# ML estimates (not first-principles results)

ML-DFT-r2SCAN gives ScZr30Sn18Si5 in R-3m a bulk elastic modulus of 115 GPa.
ML-DFT-r2SCAN gives Zr3Rh2CuZnAl2 in Amm2 a bulk elastic modulus of 147 GPa.
ML-DFT-r2SCAN gives La2TaSi8B4C6 in Ama2 a bulk elastic modulus of 169 GPa.
ML-DFT-r2SCAN gives Tm5Rh2Pt in I4/mcm a bulk elastic modulus of 87 GPa.
ML-DFT-r2SCAN predicts that Zr2Os3Sb2 in R3m has a bulk elastic modulus of 199 GPa.
ML-DFT-r2SCAN gives Y3Er2Ta2Si17 in P-1 a bulk elastic modulus of 108 GPa.
ML-r²SCAN+rVV10 predicts that Cd4(OH)9F7·H2O in P1 has a bulk elastic modulus of 47 GPa.
ML-r²SCAN+rVV10 gives NaVN2 in Fd-3m a bulk elastic modulus of 132 GPa.
ML-r²SCAN+U predicts that CaCrMoO4 in Pmmn has a bulk elastic modulus of 144 GPa.
ML-DFT-r2SCAN predicts that Ba2H3I in P-3m1 has a bulk elastic modulus of 29 GPa.
ML-DFT-r2SCAN gives ScPt2Zn2 in Cm a bulk elastic modulus of 143 GPa.
ML-DFT-r2SCAN predicts that Sm6Co2Ga in Immm has a bulk elastic modulus of 51 GPa.